Q: What does ML-r2SCAN meta-GGA give for NaYHf₂Te₂O₁₂ in P-3?
A: The shear modulus is 45.1 GPa.

Q: What does ML-r²SCAN+rVV10 give for a (001) slab of SnTeO₄ in P-1 (from the bulk band edges)?
A: The ionization potential is 6.04 eV.

Task: estimate the ML-r2SCAN meta-GGA result for CaBa₂Rh in Pnma (remark: without LO-TO splitting).
Answer: highest zone-center phonon frequency 169 cm⁻¹

Q: What does ML-HSE06 hybrid DFT give for ordered Al₀.₅Ga₁.₅Se₂S in C2?
A: The predicted band gap is 2.70 eV.

Task: estimate the ML-HSE06 hybrid DFT result for the (001) surface of KMgP in P4/nmm (from the bulk band edges).
Answer: ionization potential 2.21 eV

Q: What does ML-r2SCAN meta-GGA give for Sc₆SeP₃S₂ in C2/m?
A: The predicted band gap is 0.00 eV.

Task: estimate the ML-r²SCAN+rVV10 result for the AuSe homobilayer (remark: this method failed a lab check).
Answer: work of separation 0.400 J/m²

Task: estimate the ML-r2SCAN meta-GGA result for Pd3AgZn4 in Pmmm.
Answer: bulk modulus 146 GPa